Machine-learning estimates

We ran ML-r2SCAN on rhombohedral Li3BiSe3 in R-3, No. 148 and found that its low-frequency dielectric constant is 22.0.
We ran ML-HSE06 on the (110) surface of Ag2PdF8 in P-1 (from the bulk band edges) and found that its VBM depth below vacuum is 9.87 eV.
We ran ML-r2SCAN+rVV10 with HSE06 band edges on Se_S in orthorhombic SrS3 (strontium trisulfide) in Aea2, No. 41 (in the growth that favours it most) (remark: further charges may be stable) and found that its energy of defect formation with the Fermi level at the gap centre is -0.01 eV.
When orthorhombic Sr2NiHfS5 in Cmc2_1, No. 36 is calculated with ML-r2SCAN+rVV10, the average linear thermal expansivity at T = 300 K is 12.5 ppm/°C.
When tetragonal Cs2RuCl4F2 in I-42m, No. 121 is calculated with ML-r2SCAN+rVV10, the effective mass of holes is 7.6 m_e.
We ran ML-GW (G0W0@r2SCAN) on Y2Cl3F3 in Pmmm and found that its predicted energy band gap is 8.13 eV.
We ran ML-r2SCAN with HSE06 band edges on C_H in triclinic C32H36N8O2Tl2 in P-1, No. 2 (in the growth that favours it most) (remark: further charges may be stable) and found that its energy of defect formation with the Fermi level at the gap centre is 1.53 eV.
We ran ML-r2SCAN with HSE06's shift on non-crystalline Si0.95Al0.05O1.093N0.588 (remark: a learned potential made the glass; this method failed a lab check) and found that its predicted Tauc optical gap is 5.45 eV.
When I-42d copper indium diselenide (110) with a C2/c strontium dialuminate (100) overlayer, lattice match 2 is calculated with ML-r2SCAN+rVV10 with HSE06 band edges, the valence band offset (SrAl4O7 relative to CuInSe2) is -2.42 eV.
We ran ML-r2SCAN on the (100) surface of tetragonal Ba4Bi2Se in I-42d, No. 122 and found that its VBM depth below vacuum is 3.38 eV.
We ran ML-r2SCAN+rVV10 with HSE06 band edges on monolayer MoTe2 on Pt3Sn(111) (remark: this method failed a lab check) and found that its n-type Schottky barrier is 0.67 eV.
We ran ML-r2SCAN+U on orthorhombic SrFeMoO4 in Pmc2_1, No. 26 and found that its E_form is -2.28 eV atom⁻¹.
We ran ML-HSE06 on monoclinic Ba5Ca5P3H2N3 in Cm, No. 8 and found that its predicted energy band gap is 1.95 eV.
When Rb2SbBr6 in Fm-3m is calculated with ML-r2SCAN+rVV10, the unscreened plasma frequency is 1.62 eV.
When Ta-ended tungsten carbide-type tantalum nitride (10−11) covered by lead (111) is calculated with ML-r2SCAN+rVV10 (remark: this method failed a lab check), the reversible work per unit area to separate the interface into two free surfaces is 2.32 J/m².
We ran ML-r2SCAN+rVV10 on orthorhombic NaLi3Hg2Cl8 in Pca2_1, No. 29 and found that its predicted energy band gap is 3.03 eV.
When RaYb2Cu6As2P10 in P4/mmm is calculated with ML-r2SCAN, the predicted energy band gap is 0.00 eV.
When neutral V_O in rhombohedral AlNb3O6 in R-3, No. 148 (O-rich) is calculated with ML-r2SCAN, the defect formation energy is 5.84 eV.
When In3Ga12Al in P4/mmm is calculated with ML-r2SCAN, the predicted energy band gap is 0.00 eV.
When orthorhombic La5In2Se2 in Cmce, No. 64 is calculated with ML-r2SCAN+rVV10, the unscreened plasma frequency is 1.67 eV.
When In0.1875Al0.3125Ga0.5As/AlSb0.625P0.375 on GaAs(110) is calculated with ML-HSE06 + SOC (remark: this method failed a lab check), the conduction band offset (AlP0.375Sb0.625 relative to In0.1875Al0.3125Ga0.5As) is -0.36 eV.
When tetragonal Ba(PF6)2 (barium hexafluorophosphate) in P-4m2, No. 115 is calculated with ML-r2SCAN+rVV10, the E_form is -3.17 eV atom⁻¹.
We ran ML-r2SCAN on CrFe3Co12 in P4/mmm and found that its predicted energy band gap is 0.00 eV.
When the (123) surface of orthorhombic Sc3CoSi4 in Immm, No. 71 is calculated with ML-r2SCAN, the work function is 4.11 eV.